Within ML-r²SCAN, K3Ca6NiMoO10 [P1] is found to have an electronic permittivity of 3.80.
rhombohedral Ho18Ni2O42SbScW3 [R3] was studied in ML-r²SCAN, where its electronic permittivity equals 4.36.
monoclinic Ge7O48Se16W [P2_1/c] was studied in ML-r²SCAN, where its electronic permittivity equals 3.49.
monoclinic CuO8P2Ra2 [P2_1/c] was studied in ML-r2SCAN+U and HSE06, where its electronic permittivity equals 2.79.